Mg₂TeO (I-42d, #122) by ML-r2SCAN meta-GGA → maximum longitudinal piezoelectric voltage coefficient g_33* 80 mV m/N
Sc3Cu3Sb4 (I-43d) by ML-r2SCAN meta-GGA → maximum longitudinal piezoelectric voltage coefficient g_33* 36 mV m/N
Mg₂MnF₆ (R3, #146) by ML-r2SCAN+U and HSE06 → maximum longitudinal piezoelectric voltage coefficient g_33* 33 mV m/N
Hf₂ZrPt₄Sn₄ (I-42m, #121) by ML-r2SCAN meta-GGA → maximum longitudinal piezoelectric voltage coefficient g_33* 0 mV m/N
BaSnAs₄S₁₂ (P2₁, #4) by ML-r2SCAN+rVV10 and r2SCAN → maximum longitudinal piezoelectric voltage coefficient g_33* 87 mV m/N
Na₂MgVO₄ (Pm, #6) by ML-r2SCAN+U → maximum longitudinal piezoelectric voltage coefficient g_33* 86 mV m/N
CsMg(CO₃)F (P-62m, #189) by ML-r2SCAN meta-GGA → maximum longitudinal piezoelectric voltage coefficient g_33* 7 mV m/N
BaBiFe₄O₇ (P1, #1) by ML-r2SCAN+U and HSE06 → maximum longitudinal piezoelectric voltage coefficient g_33* 136 mV m/N
CdGeAsN (Cc, #9) by ML-r2SCAN meta-GGA → maximum longitudinal piezoelectric voltage coefficient g_33* 22 mV m/N
sodium zinc arsenate (P2₁, #4) by ML-r2SCAN meta-GGA → maximum longitudinal piezoelectric voltage coefficient g_33* 118 mV m/N
ordered Mg₀.₅Cd₀.₅S (P-4m2, #115) by ML-r2SCAN meta-GGA → maximum longitudinal piezoelectric voltage coefficient g_33* 88 mV m/N
Ga₃AsS₃ (R3m, #160) by ML-r2SCAN+rVV10 and r2SCAN → maximum longitudinal piezoelectric voltage coefficient g_33* 36 mV m/N
AgAlCr4Te8 (F-43m) by ML-r2SCAN and PBEsol+U → maximum longitudinal piezoelectric voltage coefficient g_33* 9 mV m/N
Ba₂Sr₁₆Dy₃B₉O₄₂ (P4₃2₁2, #96) by ML-r2SCAN meta-GGA → maximum longitudinal piezoelectric voltage coefficient g_33* 11 mV m/N
ZnBeTe₂ (Pmn2₁, #31) by ML-r2SCAN meta-GGA → maximum longitudinal piezoelectric voltage coefficient g_33* 19 mV m/N
Li₄Mg₃(AsO₄)₃Cl (P-43n, #218) by ML-r2SCAN meta-GGA → maximum longitudinal piezoelectric voltage coefficient g_33* 62 mV m/N
TeCoNbO₆ (P4₂nm, #102) by ML-r2SCAN+U and HSE06 → maximum longitudinal piezoelectric voltage coefficient g_33* 26 mV m/N
CaB₂C₁₄ (Fmm2, #42) by ML-r2SCAN meta-GGA → maximum longitudinal piezoelectric voltage coefficient g_33* 21 mV m/N
ordered Mg₀.₅Zn₀.₅S (P-4m2, #115) by ML-r2SCAN meta-GGA → maximum longitudinal piezoelectric voltage coefficient g_33* 52 mV m/N
CdBeS₂ (I-42d, #122) by ML-r2SCAN meta-GGA → maximum longitudinal piezoelectric voltage coefficient g_33* 24 mV m/N
BeZnSi₂As₄ (I-4, #82) by ML-r2SCAN meta-GGA → maximum longitudinal piezoelectric voltage coefficient g_33* 11 mV m/N
Be₃Pt₄Ge₃O₁₂Se (P-43n, #218) by ML-r2SCAN+U and HSE06 → maximum longitudinal piezoelectric voltage coefficient g_33* 11 mV m/N
copper barium tin sulfide (P3₁21, #152) by ML-r2SCAN meta-GGA → maximum longitudinal piezoelectric voltage coefficient g_33* 23 mV m/N
BiInSe3 (R3m) by ML-r2SCAN+rVV10 and r2SCAN → maximum longitudinal piezoelectric voltage coefficient g_33* 165 mV m/N